formula, space group, functional, plasma frequency ωp [eV]
BaMnGa3, No. 221, ML-DFT-r2SCAN, 1.63
Mn4PdTe8, No. 12, ML-DFT-r2SCAN, 2.87
SrCaSb4, No. 6, ML-r2SCAN+rVV10, 1.12
Ca2CSi, No. 11, ML-DFT-r2SCAN, 2.31